{"formula": "LiBaAsO4", "sg": "Pnma, orthorhombic", "xc": "ML-r2SCAN + spin-orbit coupling", "conduction-band spin splitting Δc [meV]": 0}
{"formula": "cadmium ferrite", "sg": "Fd-3m, cubic", "xc": "ML-r2SCAN+U", "phonon band centre [1/cm]": 329}